AgLuMo2O8 (P-3m1) / ML-r2SCAN+U / stiffness coefficient c$_{44}$: 12.9 GPa
FeMnO$_{4}$Sb (Imma) / ML-r2SCAN+U / stiffness coefficient c$_{44}$: 47.5 GPa
C$_{4}$H$_{6}$ClN$_{3}$O$_{4}$ (R3) / ML-r2SCAN meta-GGA / stiffness coefficient c$_{44}$: 8.8 GPa
Al$_{3}$Fe$_{5}$Ir$_{12}$Mn$_{9}$Ni (P4/mmm) / ML-r2SCAN meta-GGA / stiffness coefficient c$_{44}$: 152.9 GPa
GdMg (Pm-3m) / ML-r2SCAN meta-GGA / stiffness coefficient c$_{44}$: 42.6 GPa
Al$_{5}$Mn$_{7}$Ni$_{8}$ (C2/m) / ML-r2SCAN meta-GGA / stiffness coefficient c$_{44}$: 99.0 GPa
La$_{2}$NiReSi$_{4}$ (Amm2) / ML-r2SCAN meta-GGA / stiffness coefficient c$_{44}$: 75.7 GPa
BaMg$_{2}$Sb$_{2}$ (I4/mmm) / ML-r2SCAN+rVV10 / stiffness coefficient c$_{44}$: 11.7 GPa
Nb$_{4}$Pt$_{3}$Rh (P4/mmm) / ML-r2SCAN meta-GGA / stiffness coefficient c$_{44}$: 140.1 GPa
DyHO (F-43m) / ML-r2SCAN meta-GGA / stiffness coefficient c$_{44}$: 81.2 GPa
HfTa5 (C2/m) / ML-r2SCAN meta-GGA / stiffness coefficient c$_{44}$: 60.3 GPa
LaRhY (P-62m) / ML-r2SCAN meta-GGA / stiffness coefficient c$_{44}$: 17.3 GPa
GaPrRh$_{3}$ (Pm-3m) / ML-r2SCAN meta-GGA / stiffness coefficient c$_{44}$: 58.7 GPa
Bi$_{4}$C$_{2}$InS (P-6m2) / ML-r2SCAN meta-GGA / stiffness coefficient c$_{44}$: 2.2 GPa
Mo2NbGe (I4/mmm) / ML-r2SCAN meta-GGA / stiffness coefficient c$_{44}$: 98.2 GPa
Pd6AuAl (P4/mmm) / ML-r2SCAN meta-GGA / stiffness coefficient c$_{44}$: 70.4 GPa
Ba$_{6}$CaGa$_{3}$Ge$_{3}$Sb$_{5}$ (C2) / ML-r2SCAN+rVV10 / stiffness coefficient c$_{44}$: 22.4 GPa
praseodymium(III) phosphate (I4$_{1}$/amd) / ML-r2SCAN meta-GGA / stiffness coefficient c$_{44}$: 56.0 GPa
AgPd (Pm-3m) / ML-r2SCAN meta-GGA / stiffness coefficient c$_{44}$: 73.1 GPa
CsAg9AuF18 (P-3) / ML-r2SCAN meta-GGA / stiffness coefficient c$_{44}$: 11.6 GPa
La$_{7}$RbSb$_{3}$Te$_{6}$Th (P2$_{1}$/m) / ML-r2SCAN+rVV10 / stiffness coefficient c$_{44}$: 28.8 GPa
Si8H12I2 (C2/c) / ML-r2SCAN+rVV10 / stiffness coefficient c$_{44}$: 5.0 GPa
Ge$_{2}$O$_{8}$Sc$_{2}$Sr (Pnma) / ML-r2SCAN meta-GGA / stiffness coefficient c$_{44}$: 49.7 GPa
InN$_{2}$TiW (Amm2) / ML-r2SCAN meta-GGA / stiffness coefficient c$_{44}$: 61.4 GPa